Every entry in this file is a machine-learned estimate of what the listed functional would return, not a calculated or measured result. Some random noise has been added.

ML-predicted r2SCAN+rVV10 work of separation for the NiAl (110)/molybdenum disilicide-structured WSi₂ (001) interface with N at 2.4 atoms per nm² (remark: this method has passed no lab check, and failed one on pairs that react): about 2.89 J/m^2.
For the film-substrate work of separation (including relaxation, with the impurity remaining on the surface where it is more stable) for Pt (001) deposited over B at a coverage of 0.54 ML on wolframite-structured InTaO₄ (010) (remark: not checked against measurements), the ML-predicted r2SCAN value is about 1.6 J/m^2.
This section concerns Ca on Cd's site next to H on Te's site in zinc-blende CdTe (F-43m), whose Eb (positive = bound) for neutral defects in ML-predicted HSE06 is 0.4 eV.
Within the ML-predicted HSE06 approximation, the E<sub>bind</sub> for neutral pair from neutral constituents (positive means attraction) for Cd on La's site next to vanadium on La's site in hexagonal La2O3 (P-3m1) takes the value 4.52 eV.
